Machine-learning estimates, not calculations

[estimated r2SCAN+rVV10] Ba₃Nb₂O₈(011̄2) [R3̄m]/SrP(101̄0) [P6̄2m] junction: work per unit area to separate the interface into two free surfaces = 1 J/m^2
[estimated r2SCAN+rVV10] Pm-3m LiTl(110) on P42/nmc ZrO2(101) (remark: this method failed a lab check: work of separation): work per unit area to separate the interface into two free surfaces = 0.8 J/m^2